Ag<sub>2</sub>AlBiSe<sub>4</sub> (space group Pmn2<sub>1</sub>); ML-r2SCAN+rVV10; effective mass of a hole (m*<sub>h</sub>): 0.79 m₀
AsBe<sub>3</sub>Br<sub>2</sub>I (space group Pm); ML-r2SCAN+rVV10; effective mass of a hole (m*<sub>h</sub>): 0.56 m₀
Se<sub>2</sub>SnSr<sub>2</sub>Te<sub>2</sub> (space group P2<sub>1</sub>/m); ML-r2SCAN+rVV10; effective mass of a hole (m*<sub>h</sub>): 0.48 m₀
Bi<sub>4</sub>GdMo<sub>2</sub>O<sub>11</sub>S<sub>4</sub>Sb (space group C2/c); ML-DFT-r2SCAN; effective mass of a hole (m*<sub>h</sub>): 1.96 m₀
BiGaO<sub>12</sub>S<sub>3</sub> (space group R-3); ML-DFT-r2SCAN; effective mass of a hole (m*<sub>h</sub>): 10.2 m₀
O<sub>16</sub>P<sub>2</sub>Sn<sub>3</sub>V<sub>2</sub> (space group P-1); ML-r2SCAN+U; effective mass of a hole (m*<sub>h</sub>): 9.9 m₀
AsIrF6 (space group C2); ML-r2SCAN+rVV10; effective mass of a hole (m*<sub>h</sub>): 8.3 m₀
SrTeAs2 (space group C2/c); ML-r2SCAN+rVV10; effective mass of a hole (m*<sub>h</sub>): 0.68 m₀
6H hexagonal perovskite Ba<sub>3</sub>O<sub>9</sub>SrTa<sub>2</sub>; ML-DFT-r2SCAN; effective mass of a hole (m*<sub>h</sub>): 6.7 m₀
Ca<sub>3</sub>CoO<sub>12</sub>Se<sub>4</sub> (space group I4<sub>1</sub>/a); ML-r2SCAN+U; effective mass of a hole (m*<sub>h</sub>): 18.1 m₀
C13H9FO (space group P-1); ML-r2SCAN+rVV10; effective mass of a hole (m*<sub>h</sub>): 7.5 m₀
Bi<sub>2</sub>MnO<sub>6</sub>Zn (space group R3); ML-r2SCAN+U; effective mass of a hole (m*<sub>h</sub>): 2.81 m₀
F<sub>14</sub>Fe<sub>2</sub>Fr<sub>3</sub>Lu (space group P1); ML-DFT-r2SCAN; effective mass of a hole (m*<sub>h</sub>): 16.6 m₀
TlIn(IO3)4 (space group P21/c); ML-DFT-r2SCAN; effective mass of a hole (m*<sub>h</sub>): 6.2 m₀
Ca<sub>3</sub>I<sub>2</sub>O<sub>12</sub>Pb<sub>2</sub>Se<sub>4</sub> (space group P2/c); ML-DFT-r2SCAN; effective mass of a hole (m*<sub>h</sub>): 2.13 m₀
BaLaSe2F (space group P4/nmm); ML-r2SCAN+rVV10; effective mass of a hole (m*<sub>h</sub>): 1.79 m₀
Na2MoO2F8 (space group C2/m); ML-r2SCAN+U; effective mass of a hole (m*<sub>h</sub>): 25.1 m₀
BLu<sub>3</sub>O<sub>9</sub>W (space group Aem2); ML-DFT-r2SCAN; effective mass of a hole (m*<sub>h</sub>): 4.4 m₀
Ag<sub>2</sub>CaF<sub>6</sub>Zn (space group P1); ML-r2SCAN+U; effective mass of a hole (m*<sub>h</sub>): 9.9 m₀
CrMnO<sub>6</sub>W (space group P-1); ML-r2SCAN+U; effective mass of a hole (m*<sub>h</sub>): 4.2 m₀
BrOSm (space group Pnma); ML-DFT-r2SCAN; effective mass of a hole (m*<sub>h</sub>): 1.86 m₀
triclinic Cs2PdICl3 (space group P1); ML-r2SCAN+rVV10; effective mass of a hole (m*<sub>h</sub>): 5.9 m₀
Cs<sub>4</sub>Hf<sub>4</sub>I<sub>24</sub>Pt (space group I4/mmm); ML-r2SCAN+rVV10; effective mass of a hole (m*<sub>h</sub>): 1.47 m₀
BiCl<sub>14</sub>Rb (space group P1); ML-r2SCAN+rVV10; effective mass of a hole (m*<sub>h</sub>): 9.1 m₀
Ac<sub>2</sub>InO<sub>6</sub>Y (space group P2<sub>1</sub>/c); ML-DFT-r2SCAN; effective mass of a hole (m*<sub>h</sub>): 2.17 m₀
BBaScSe<sub>4</sub> (space group P2<sub>1</sub>/m); ML-r2SCAN+rVV10; effective mass of a hole (m*<sub>h</sub>): 0.62 m₀
Sr5Si4O15 (space group Cm); ML-DFT-r2SCAN; effective mass of a hole (m*<sub>h</sub>): 9.9 m₀
S<sub>5</sub>Sr<sub>2</sub>TiZn (space group Cmc2<sub>1</sub>); ML-DFT-r2SCAN; effective mass of a hole (m*<sub>h</sub>): 1.09 m₀
BO<sub>4</sub>Sb (space group I-4); ML-r2SCAN+rVV10, averaged at 300 K; mean hole effective mass m<sub>h</sub>*: 5.5 m₀
Ca3WSe6 (space group P63); ML-r2SCAN+rVV10, without spin-orbit coupling, averaged at 300 K, over all directions; mean hole effective mass m<sub>h</sub>*: 1.23 m₀
BiCrFe<sub>3</sub>Ge<sub>4</sub>O<sub>14</sub> (space group P2<sub>1</sub>2<sub>1</sub>2<sub>1</sub>); ML-r2SCAN+U; effective mass of a hole (m*<sub>h</sub>): 23.7 m₀
HfInS<sub>5</sub>Sc (space group C2/c); ML-DFT-r2SCAN; effective mass of a hole (m*<sub>h</sub>): 1.00 m₀